Machine-learning estimates, not calculations

* h-BN, calcium at the boron position paired with beryllium at an interstitial site: ML-predicted HSE06 complex binding energy ((Ca$_\text{B}$–Be$_\text{i}$)$^{+1}$ from Ca$_\text{B}^{-1}$ + Be$_\text{i}^{+2}$, > 0 is attractive) 4.37 eV
* wurtzite GaN, tin at the gallium position paired with yttrium at the gallium position: ML-HSE06 complex binding energy (Fermi level at the valence band maximum, > 0 is attractive) -0.03 eV
* bixbyite In2O3 [Ia-3], As on In's site next to a vacancy of O: ML-predicted HSE06 complex binding energy (neutral pair from neutral constituents, > 0 is attractive) 1.09 eV
* hexagonal La$_{2}$O$_{3}$ [P$\bar{3}$m1], arsenic at the oxygen position paired with chlorine at the oxygen position: ML-HSE06 complex binding energy ((As$_\text{O}$–Cl$_\text{O}$)$^{-1}$ from As$_\text{O}^{-1}$ + Cl$_\text{O}^{0}$, > 0 is attractive) 0.47 eV
* wurtzite AlN, boron at the aluminum position paired with tin at the aluminum position: ML-estimated HSE06 complex binding energy ((B$_\text{Al}$–Sn$_\text{Al}$)$^{+2}$ from B$_\text{Al}^{+1}$ + Sn$_\text{Al}^{+1}$, > 0 is attractive) -0.33 eV
* diamond (C), scandium on a lattice site paired with tungsten on a lattice site: surrogate HSE06 complex binding energy ((Sc$_\text{C}$–W$_\text{C}$)$^{-1}$ from Sc$_\text{C}^{-1}$ + W$_\text{C}^{0}$, > 0 is attractive) 1.29 eV
* ZrSiO4 [I41/amd], Cd on Zr's site next to a vacancy of Zr: ML-estimated HSE06 complex binding energy (neutral pair from neutral constituents, > 0 is attractive) 1.25 eV
* zincblende SiGe [F$\bar{4}$3m], arsenic at the germanium position paired with zinc at the silicon position, modeled as an ordered alloy: ML-estimated HSE06 complex binding energy (neutral pair from neutral constituents, > 0 is attractive) 1.84 eV
* ferroelectric orthorhombic HfO$_{2}$, aluminum at the hafnium position paired with niobium at the hafnium position: ML-HSE06 complex binding energy ((Al$_\text{Hf}$–Nb$_\text{Hf}$)$^{+1}$ from Al$_\text{Hf}^{0}$ + Nb$_\text{Hf}^{+1}$, > 0 is attractive) 0.26 eV
* zinc-blende GaP [F-43m], Ca on Ga's site next to a vacancy of P: surrogate HSE06 complex binding energy (Fermi level at the conduction band minimum, > 0 is attractive) 0.27 eV
* InGaZnO$_{4}$ [P2/m], germanium at the zinc position paired with lanthanum at the gallium position, modeled as an ordered alloy: ML-predicted HSE06 complex binding energy (Fermi level at the conduction band minimum, > 0 is attractive) 0.12 eV
* HfZrO$_{4}$ [Pc], germanium at the zirconium position paired with iodine at the oxygen position, modeled as an ordered alloy: ML-predicted HSE06 complex binding energy ((Ge$_\text{Zr}$–I$_\text{O}$)$^{+3}$ from Ge$_\text{Zr}^{0}$ + I$_\text{O}^{+3}$, > 0 is attractive) 1.36 eV
* diamond-cubic Ge [Fd$\bar{3}$m], tellurium on a lattice site paired with hydrogen at an interstitial site: ML-predicted HSE06 complex binding energy ((Te$_\text{Ge}$–H$_\text{i}$)$^{+1}$ from Te$_\text{Ge}^{+2}$ + H$_\text{i}^{-1}$, > 0 is attractive) 1.3 eV
* 4H-SiC, tellurium at the carbon position paired with a carbon vacancy defect: ML-predicted HSE06 complex binding energy ((Te$_\text{C}$–Vac$_\text{C}$)$^{+2}$ from Te$_\text{C}^{+2}$ + Vac$_\text{C}^{0}$, > 0 is attractive) 1.89 eV
* beta-Si$_{3}$N$_{4}$, carbon at the silicon position paired with tantalum at the silicon position: ML-predicted HSE06 complex binding energy ((C$_\text{Si}$–Ta$_\text{Si}$)$^{-2}$ from C$_\text{Si}^{-2}$ + Ta$_\text{Si}^{0}$, > 0 is attractive) 2.16 eV
* alpha-Al$_{2}$O$_{3}$, magnesium at the aluminum position paired with niobium at the aluminum position: ML-estimated HSE06 complex binding energy (neutral pair from neutral constituents, > 0 is attractive) 4.94 eV
* hafnon (HfSiO$_{4}$), hafnium vacancy defect paired with sodium at an interstitial site: ML-estimated HSE06 complex binding energy (neutral pair from neutral constituents, > 0 is attractive) 7.57 eV
* rhombohedral LaAlO3 [R-3c], Li on Al's site next to Mg on Al's site: ML-estimated HSE06 complex binding energy (neutral pair from neutral constituents, > 0 is attractive) 0.69 eV
* sinoite (Si$_{2}$N$_{2}$O), copper at the silicon position paired with a nitrogen vacancy defect: surrogate HSE06 complex binding energy ((Cu$_\text{Si}$–Vac$_\text{N}$)$^{-3}$ from Cu$_\text{Si}^{-2}$ + Vac$_\text{N}^{-1}$, > 0 is attractive) 1.58 eV
* m-ZrO$_{2}$, carbon at the oxygen position paired with phosphorus at the zirconium position: estimated HSE06 complex binding energy (neutral pair from neutral constituents, > 0 is attractive) 3.52 eV
* α-CaF$_{2}$, arsenic at the calcium position paired with tungsten at the calcium position: ML-predicted HSE06 complex binding energy ((As$_\text{Ca}$–W$_\text{Ca}$)$^{+3}$ from As$_\text{Ca}^{+1}$ + W$_\text{Ca}^{+2}$, > 0 is attractive) -0.15 eV
* α-quartz GeO2 [P3121], Li on Ge's site next to interstitial Ge: estimated HSE06 complex binding energy ((Li$_\text{Ge}$–Ge$_\text{i}$)$^{-1}$ from Li$_\text{Ge}^{-3}$ + Ge$_\text{i}^{+2}$, > 0 is attractive) 4.84 eV
* 2H-WS$_{2}$ [P6$_{3}$/mmc], rhenium at the tungsten position paired with scandium at the tungsten position: ML-predicted HSE06 complex binding energy (Fermi level at the conduction band minimum, > 0 is attractive) 0.56 eV
* c-BAs, niobium at the boron position paired with yttrium at the boron position: ML-predicted HSE06 complex binding energy (neutral pair from neutral constituents, > 0 is attractive) 0.2 eV